Output of a DFT surrogate for possibly hypothetical materials (not simulated directly):

With ML-r2SCAN+rVV10, we obtain for Hf(0001) on Mo-ended Mo3Si(110) (A15 structure) (remark: this method failed a lab check) a work of separation (WoS) of 4.54 J m⁻².
Calculations on Ti(0001) on ZrSi(210) (FeB structure) with ML-r2SCAN+rVV10 (remark: this method failed a lab check) yield a work of separation (WoS) of 3.69 J m⁻².
Calculations on an Os(0001)/NaTaO3(010) stack with ML-r2SCAN+rVV10 (remark: this method failed a lab check) yield a work of separation (WoS) of 0.70 J m⁻².
Calculations on a Cu(111)/TiB(210) stack with ML-r2SCAN+rVV10 (remark: this method failed a lab check) yield a work of separation (WoS) of 3.61 J m⁻².
Calculations on a Cr(110)/YB6(111) stack with ML-r2SCAN+rVV10 (remark: this method failed a lab check) yield a work of separation (WoS) of 3.16 J m⁻².
With ML-r2SCAN+rVV10, we obtain for TiN(001) on YB6(111) (calcium hexaboride structure) (remark: this method failed a lab check) a work of separation (WoS) of 1.31 J m⁻².
Calculations on a CuPd(110)/CdF2(110) stack with ML-r2SCAN+rVV10 (remark: this method failed a lab check) yield a work of separation (WoS) of 1.11 J m⁻².
Calculations on Hf(0001) on BaO-ended BaZrO3(001) (cubic perovskite structure) with ML-r2SCAN+rVV10 (remark: this method failed a lab check) yield a work of separation (WoS) of 1.23 J m⁻².
Calculations on a Pt(001)/BaO-ended BaZrO3(001) stack with ML-r2SCAN+rVV10 (remark: this method failed a lab check) yield a work of separation (WoS) of 1.32 J m⁻².
Calculations on a Hf(0001)/HfSiO4(101) stack with ML-r2SCAN+rVV10 (remark: this method failed a lab check) yield a work of separation (WoS) of 2.01 J m⁻².
Calculations on a NiAl(110)/Mo5Si3(101) stack with ML-r2SCAN+rVV10 (remark: this method failed a lab check) yield a work of separation (WoS) of 3.51 J m⁻².
Calculations on a Cu(001)/SnO2(110) stack with ML-r2SCAN+rVV10 (remark: this method failed a lab check) yield a work of separation (WoS) of 1.74 J m⁻².
Calculations on a Cu(001)/baddeleyite-type ZrO2(001) stack with ML-r2SCAN+rVV10 (remark: this method failed a lab check) yield a work of separation (WoS) of 1.20 J m⁻².
Calculations on a Rh(001)/WSi2(110) stack with ML-r2SCAN+rVV10 (remark: this method failed a lab check) yield a work of separation (WoS) of 5.40 J m⁻².
With ML-r2SCAN+rVV10, we obtain for Cd(0001) on Mo5Si3(101) (W5Si3 structure) (remark: this method failed a lab check) a work of separation (WoS) of 2.03 J m⁻².
With ML-r2SCAN+rVV10, we obtain for an In(101)/MoO2(010) stack (remark: this method failed a lab check) a work of separation (WoS) of 0.69 J m⁻².